| Compound | Symmetry | Theory | Predicted energy gap [eV] |
|---|---|---|---|
| LuBi7P8O32 | C2 | ML-G0W0 with spin-orbit coupling | 5.64 |
| Ba2La2SiNiS2 | P2_1 | ML-HSE | 0.00 |
| AcLaAl2CuO7 | I4mm | ML-HSE | 2.85 |
| KGaSn2F8 | P-1 | ML-HSE | 4.81 |
| Li3GdSc2Se6 | C2/m | ML-HSE | 2.18 |
| CaZr(SO4)Cl4 | I-4 | ML-HSE | 5.16 |
| ZnSn7Nb8O28 | C2 | ML-HSE | 2.94 |
| C8H8Cl4N4Zn | Cmcm | ML-HSE | 3.79 |